ML estimates for real and hypothetical materials (not first-principles results)

ML-r²SCAN+rVV10 run on film of CsCl-type SmRh(100) on orthorhombic NiSi(011) (remark: this method failed a lab check) finished: work of interfacial separation = 4.20 J/m2
ML-r²SCAN+rVV10 run on film of B2 TiRe(111) on tetragonal AgInS₂(110) (remark: this method failed a lab check) finished: work of interfacial separation = 3.02 J/m2
ML-r²SCAN+rVV10 run on film of fcc Co(111) on hexagonal Pm(0001) (remark: this method failed a lab check) finished: work of interfacial separation = 3.37 J/m2
ML-r²SCAN+rVV10 run on Pm-3m FeCo(110) on R-3m Ca2PI(10-14) (remark: this method failed a lab check) finished: work of interfacial separation = 1.39 J/m2
ML-r²SCAN+rVV10 run on film of monoclinic ZrTe₃(101) on monoclinic As₂Te₃(201) (remark: this method failed a lab check) finished: work of interfacial separation = 0.25 J/m2
ML-r²SCAN+rVV10 run on film of hexagonal NiSb(10-11) on cubic ZnSe(110) (remark: this method failed a lab check) finished: work of interfacial separation = 1.04 J/m2
ML-r²SCAN+rVV10 run on Fm-3m KH(100) on P42/mnm SnO2(100) (remark: this method failed a lab check) finished: work of interfacial separation = 0.39 J/m2
ML-r²SCAN+rVV10 run on P4/mmm MnAl(101) on P4/mmm CuAu(001) (remark: this method failed a lab check) finished: work of interfacial separation = 3.49 J/m2